Ti3SiC2(0001) [P6_3/mmc]/ZrS2(0001) [P-3m1] interface by ML-r²SCAN+rVV10 (remark: this method failed a lab check) => work per unit area to separate the interface into two free surfaces 2.84 J m-2
La4O4Se3(100) [Amm2]/AlGa3N4(010) [Cm] [wurtzite (11-20)] interface by ML-r²SCAN+rVV10 (remark: this method failed a lab check) => work per unit area to separate the interface into two free surfaces 1.13 J m-2
HfTe2(0001) [P-3m1]/Ru(10-11) [P6_3/mmc] interface, fit 2 by ML-r²SCAN+rVV10 (remark: this method failed a lab check) => work per unit area to separate the interface into two free surfaces 1.61 J m-2
Pm-3n Nb3Au(111) on P42/nmc ZrO2(101) by ML-r²SCAN+rVV10 (remark: this method failed a lab check) => work per unit area to separate the interface into two free surfaces 2.21 J m-2
Fm-3m RbF(100) on I4/mcm Mo2B(001) by ML-r²SCAN+rVV10 (remark: this method failed a lab check) => work per unit area to separate the interface into two free surfaces 0.80 J m-2
RbLuS2(0001) [R-3m]/NbAu2(10-10) [P6/mmm] interface, fit 4 by ML-r²SCAN+rVV10 (remark: this method failed a lab check) => work per unit area to separate the interface into two free surfaces 0.48 J m-2
ScB12(111) [Fm-3m]/CaF2(111) [Fm-3m] interface by ML-r²SCAN+rVV10 (remark: this method failed a lab check) => work per unit area to separate the interface into two free surfaces 0.68 J m-2
C(100) [Fd-3m]/CoSn2(110) [I4/mcm] interface by ML-r²SCAN+rVV10 (remark: this method failed a lab check) => work per unit area to separate the interface into two free surfaces 3.16 J m-2
C2/c Lu2SiO5(10-1) on P-3m1 CaZn2N2(0001) by ML-r²SCAN+rVV10 (remark: this method failed a lab check) => work per unit area to separate the interface into two free surfaces 1.09 J m-2
LaYO3(110) [Pnma]/Ba3W2O9(11-20) [R-3c] interface by ML-r²SCAN+rVV10 (remark: this method failed a lab check) => work per unit area to separate the interface into two free surfaces 1.06 J m-2
P6/mmm YGa2(10-11) on I4mm BaSrTi2O6(100) [perovskite (110)] by ML-r²SCAN+rVV10 (remark: this method failed a lab check) => work per unit area to separate the interface into two free surfaces 1.50 J m-2
Co(10-11) [P6_3/mmc]/SiO2(01-11) [P3_221] interface by ML-r²SCAN+rVV10 (remark: this method failed a lab check) => work per unit area to separate the interface into two free surfaces 1.61 J m-2
Sr3Ti2O7(001) [I4/mmm]/TiO2(11-1) [P2_1/c] interface by ML-r²SCAN+rVV10 (remark: this method failed a lab check) => work per unit area to separate the interface into two free surfaces 0.75 J m-2
NdTe(100) [Fm-3m]/GaAs(110) [F-43m] interface by ML-r²SCAN+rVV10 (remark: this method failed a lab check) => work per unit area to separate the interface into two free surfaces 0.89 J m-2
NdPt2(110) [Fd-3m]/WSe2(0001) [P6_3/mmc] interface, fit 2 by ML-r²SCAN+rVV10 (remark: this method failed a lab check) => work per unit area to separate the interface into two free surfaces 0.98 J m-2
Nb3S4(10-10) [P6_3/m]/AuSn4(010) [Ccce] interface by ML-r²SCAN+rVV10 (remark: this method failed a lab check) => work per unit area to separate the interface into two free surfaces 1.13 J m-2
Ge2Sb2Te5(0001) [P-3m1]/PrOCl(001) [P4/nmm] interface by ML-r²SCAN+rVV10 (remark: this method failed a lab check) => work per unit area to separate the interface into two free surfaces 0.25 J m-2
HfSi2(010) [Cmcm]/CdS(100) [F-43m] interface by ML-r²SCAN+rVV10 (remark: this method failed a lab check) => work per unit area to separate the interface into two free surfaces 2.04 J m-2
VRh3(100) [Pm-3m]/Ba2Nb5O9(001) [P4/mmm] interface by ML-r²SCAN+rVV10 (remark: this method failed a lab check) => work per unit area to separate the interface into two free surfaces 2.52 J m-2
Sn(101) [I4_1/amd]/CuAlSe2(110) [I-42d] interface by ML-r²SCAN+rVV10 (remark: this method failed a lab check) => work per unit area to separate the interface into two free surfaces 0.57 J m-2
Fm-3m NaBr(100) on Pm-3m Ca3SnO(100) by ML-r²SCAN+rVV10 (remark: this method failed a lab check) => work per unit area to separate the interface into two free surfaces 0.46 J m-2
Al(100) [Fm-3m]/SnO2(101) [P4_2/mnm] interface, fit 2 by ML-r²SCAN+rVV10 (remark: this method failed a lab check) => work per unit area to separate the interface into two free surfaces 3.10 J m-2
WC(10-11) [P-6m2]/B6O(10-11) [R-3m] interface by ML-r²SCAN+rVV10 (remark: this method failed a lab check) => work per unit area to separate the interface into two free surfaces 4.15 J m-2
Fm-3m LiF(100) on R-3m SrCN2(01-12), fit 2 by ML-r²SCAN+rVV10 (remark: this method failed a lab check) => work per unit area to separate the interface into two free surfaces 0.48 J m-2